Estimates from a network trained on simulations for real and hypothetical materials.

| Compound | Space group | System | Method | Surface energy [J m-2] |
|---|---|---|---|---|
| CoTi2O5 | Cmc21 | (010) surface | ML-r²SCAN+U+rVV10 | 1.11 |